## ML ZrNCl on a V(110) electrode
ML-r²SCAN+rVV10 results
unrelaxed W_sep: 1.02 J m⁻²